# A fitted model's guesses for known or invented materials (not first-principles results)

ML-DFT (r2SCAN) run on GaZrSi2C3P (#156) finished: modulus of rigidity = 120 GPa
ML-r2SCAN+rVV10 run on Cu6Zn5Ge (Fd-3m) finished: modulus of rigidity = 42.6 GPa
ML-DFT (r2SCAN) run on BaBeHF3 (Pnma) finished: modulus of rigidity = 29.2 GPa
ML-DFT (r2SCAN) run on Zn2Ti3Si2 (P-6m2) finished: modulus of rigidity = 72 GPa
ML-r2SCAN+rVV10 run on Ca3S18F2 (P-62m) finished: modulus of rigidity = 9.0 GPa
ML-DFT (r2SCAN) run on InIrAgH2 (#181) finished: modulus of rigidity = 37.4 GPa
ML-DFT (r2SCAN) run on La3Mg2In7Fe2Co12 (R-3m) finished: modulus of rigidity = 41.6 GPa
ML-DFT (r2SCAN) run on Al2GaNbSc4 (#166) finished: modulus of rigidity = 48.9 GPa
ML-DFT (r2SCAN) run on LaScSi4AgAu (#115) finished: modulus of rigidity = 48.5 GPa
ML-DFT (r2SCAN) run on Ta5Ge2Si (#148) finished: modulus of rigidity = 114 GPa
ML-r2SCAN+rVV10 run on YSrLiSe3 (#12) finished: modulus of rigidity = 30.7 GPa
ML-DFT (r2SCAN) run on Li15BaTe8 (Pbam) finished: modulus of rigidity = 18.0 GPa
ML-DFT-PBEsol run on La2RbOTe2 (#123) finished: modulus of rigidity = 19.8 GPa
ML-DFT (r2SCAN) run on Fe4Y2Ge3Si (#38) finished: modulus of rigidity = 62 GPa
ML-DFT (r2SCAN) run on Sr2CuPtO6 (P21/c) finished: modulus of rigidity = 48.4 GPa
ML-DFT (r2SCAN) run on Ga8Ta (#65) finished: modulus of rigidity = 28.5 GPa
ML-DFT (r2SCAN) run on ReSn16Ba7O32 (#8) finished: modulus of rigidity = 28.0 GPa
ML-r2SCAN+U run on CaMn2O9P2 (#1) finished: modulus of rigidity = 39.2 GPa
ML-DFT (r2SCAN) run on Nb2Ni2DyB (#10) finished: modulus of rigidity = 62 GPa
ML-DFT (r2SCAN) run on Ge3PC2O5F9 (#2) finished: modulus of rigidity = 5.9 GPa
ML-DFT (r2SCAN) run on SnEuLi2S4 (#121) finished: modulus of rigidity = 22.5 GPa
ML-DFT (r2SCAN) run on Pt2Ga7Zn18V14Ba (#123) finished: modulus of rigidity = 57 GPa
ML-DFT (r2SCAN) run on Al2Bi4O9 (#165) finished: modulus of rigidity = 47.0 GPa
ML-DFT (r2SCAN) run on PtNiMg4Si2 (#187) finished: modulus of rigidity = 66 GPa